# A fitted model's guesses for real and hypothetical materials (not first-principles results)

When Br2Mg2Te (space group Ibam) is calculated with ML-r2SCAN+rVV10, the mean atomic volume is 32.0 Å3/atom.